Approximate values from a learned model for materials that may not exist (not simulated directly)

We ran an ML model of the study of adsorption in HSE06+D4 (starting from r2SCAN+rVV10's structures) on the Mg2Pd8Se (011) surface (Immm) and found that its adsorption energy of CO by HSE06+D4 is -2.1 eV. When the (001) surface of NbPd6Zn (P4/mmm) is calculated with ML-RPBE, the adsorption energy of CH3 by RPBE is 1.0 eV. We ran ML-RPBE on the AlGa2CoTe2Mo (120) surface (Pnma) and found that its adsorption energy of Cl by RPBE is -1.1 eV. When the Cr5BeB4 (110) surface (P4/m) is calculated with ML-RPBE, the adsorption energy of H by RPBE is -0.7 eV. We ran ML-RPBE on the (11-23) surface of Sr3Ir2 (R-3) and found that its adsorption energy of Cl by RPBE is -2.6 eV. We ran ML-r²SCAN on the ordered NiSn0.5Ge0.5 (30-31) surface (P-6m2) and found that its adsorption energy of H by r2SCAN is -0.4 eV. We ran an ML model of the study of adsorption in HSE06 (starting from r2SCAN's structures) on the (101) surface of Ti2Ni2In (P42/mnm) and found that its adsorption energy of O by HSE06 is -2.1 eV. We ran ML-RPBE on the Sn2FeOs (110) surface (Fm-3m) and found that its adsorption energy of OOH by RPBE is 3.4 eV.